{"formula": "HfPd2", "sg": "Cmcm", "case": "neutral vacant Hf site, Hf-rich growth conditions", "xc": "ML-r²SCAN", "defect formation enthalpy ΔHf [eV]": 3.44}
{"formula": "K3OI", "sg": "Pm-3m", "xc": "ML-r²SCAN", "hole effective mass mp* [m_e]": 1.90}